Estimates, from a fitted model

For each compound: ML-estimated band gap [electron volts]; ML-estimated bulk modulus [GPa]; ML-estimated characteristic Debye temperature [K]; ML-estimated thermal conductivity [W/(m K)]; ML-estimated formation enthalpy [eV/atom]
Tm2CaBa2SO5 4.2 95 327 2.0 -3.38
Cd0.6Co0.4Te 1.0 40.9 172 1.7 -0.32
Rb7Al6Cd2Br21Cl8 5.0 11.2 132 0.42 -1.72
ordered BBr0.25Cl0.75O 6.5 11.7 225 3.4 -1.83
Eu3P2S8 2.3 40.2 248 1.4 -1.46
LiIn9Te14 1.0 24.7 158 1.1 -0.47
CoC12 2.5 155 903 52 0.20
Ta2CoSr3O9 2.9 157 424 2.3 -3.08
K0.5Na0.5YS2 3.9 48.2 333 3.5 -2.15
Cu2.4Na0.6SbSe4 0.77 49.7 209 1.2 -0.34
Al2BP3O12 8.3 46.1 559 3.8 -2.88
Yb2Sn0.8Ir1.2O7 1.4 181 377 3.6 -2.41
SbBeSiP2Co 0.58 110 481 5.9 -0.33
As0.03OsSb0.97Se 0.70 134 339 6.3 -0.26
PtRb2Br6 [Fm-3m] 1.8 13.8 124 0.65 -1.19
K0.26Na0.74AsSe2 1.9 18.9 177 0.9 -0.62
SnCuEuO4 2.5 142 371 4.0 -2.21
AgC2BrN4 3.6 16.5 179 1.5 0.39
GaH0.92Li0.08O2 5.1 111 572 4.6 -1.87
Cs2.9Li0.1FeMo4O15 [P21/c] 2.2 35.3 242 1.4 -2.08
Ga4S7Sr 3.6 44.5 287 1.0 -1.22
AlP0.56Sb0.44 1.8 75 379 17 -0.52
Bi2S0.25Se2.75 0.46 41.0 176 0.78 -0.30
CoBr 2.2 23.3 168 3.0 -0.48